Calculated results with some random noise added

At the approximate hybrid DFT (HSE06) level, B interstitial migration in β-gallium sesquioxide (No. 12) (q=+3) shows a migration barrier (along [0 1 0]) of 1.45 eV.
At the approximate DFT (r2SCAN) level, Al interstitial migration in α-quartz silicon(IV) oxide (No. 154) (q=+3) shows a migration barrier (along [0 0 1]) of 0.07 eV.